Machine-learning estimates, not calculations

1. polar orthorhombic HfO2, nearest-neighbour configuration of one Ni atom in an interstitial position and interstitial N: ML-predicted HSE06 (remark: shallow levels aren't counted) +3/+2 level, VBM-referenced 2.12 eV
2. 4H-SiC, P in place of one C atom next to a vacancy on the Si site: ML-estimated HSE06 (remark: shallow levels aren't counted) transition level above valence band (-1/-2) 2.39 eV